# Neural-network predictions for real and hypothetical materials (not first-principles results)

| Compound | Space group | Case | Theory | Ionization energy [eV] |
|---|---|---|---|---|
| (010)-oriented C<sub>13</sub>H<sub>10</sub>N<sub>4</sub> surface | Cc, no. 9 | from the bulk band edges | ML-r²SCAN | 5.36 |